# A fitted model's guesses for materials that may not exist (not calculations)

Task: estimate the ML-r²SCAN result for Ni2WIn (Fm-3m).
Answer: volume-normalized absorption cross section of a small nanosphere in water (700–1350 nm) 5.70 μm²/μm³

Task: estimate the ML-r²SCAN result for CaLa8CrCo6Cu4 (R3m, no. 160).
Answer: energy of cohesion 4.07 eV atom⁻¹

Q: What does ML-r²SCAN give for RuAlScO4 (Imma, no. 74)?
A: The vibrational free energy F_vib at T = 100 K is 73.9 meV/atom.

Q: What does ML-r²SCAN give for YInW2O9 (Pbcn, no. 60)?
A: The E_b (electron polaron) is 292 meV.

Task: estimate the ML-r²SCAN result for BaAsAl3 (I4mm, no. 107).
Answer: interband contribution to ε_2 at 3 eV 17.9

Task: estimate the ML-r2SCAN+rVV10 result for Fe(110) on a fluorite-structured CaF2(110) substrate.
Answer: interfacial distance 2.35 Å

Task: estimate the ML-r²SCAN result for Pt5Co4Ni (P4/mmm, no. 123).
Answer: estimated band gap including spin-orbit coupling 0.00 eV

Task: estimate the ML-HSE result for Ag2GeS3 (Imm2, no. 44).
Answer: estimated minimum direct energy gap 0.69 eV

Q: What does ML-r²SCAN give for Fe4GaGe3 (R3, no. 146)?
A: The DOS-weighted average phonon frequency ω_av is 178 cm-1.

Q: What does ML-r²SCAN give for Ti3WB4 (Pm, no. 6)?
A: The ρλ along the worst axis is 24.0 ×10⁻¹⁶ Ω m².

Task: estimate the ML-r²SCAN result for La2Pd6Ge (Immm, no. 71).
Answer: R(550 nm) 47.2 %

Q: What does ML-r²SCAN give for La2Cu4Y3In (P-4m2, no. 115)?
A: The second-order elastic constant C66 is 26.1 GPa.

Task: estimate the ML-r²SCAN result for Ca2AuAl3 (Fmmm, no. 69).
Answer: formation energy per atom including spin-orbit coupling -0.52 eV atom⁻¹

Q: What does ML-r²SCAN give for Sc3PdPt2 (P4/mmm, no. 123)?
A: The minimum principal-axis bare plasma energy ħω_p,min is 6.04 eV.

Task: estimate the ML-r2SCAN and r2SCAN+rVV10 result for BaCaMgAsP (Cmc21, no. 36).
Answer: ω_LO,max 352 cm-1

Task: estimate the ML-r2SCAN+U+rVV10 result for Li3CaMn2Br9 (P-3m1, no. 164).
Answer: m_h* (∥ c) 3.2 mₑ